# A fitted model's guesses (not first-principles results)

- tetragonal Mn7N2Pt (P4/mmm): ML-DFT (r2SCAN) bulk modulus K 137 GPa
- orthorhombic scandium sesquitelluride (Fddd), Sc interstitial migration, ion charge: 3, path: the easiest: ML-HSE06 on a learned potential's paths migration energy barrier 1.88 eV